At the ML-r2SCAN level, a (21-30)-oriented surface of Ca2B6Ir6Pd3 (P6/mmm, no. 191) shows an isotropic surface stress f (tensile positive) of 1.71 N/m.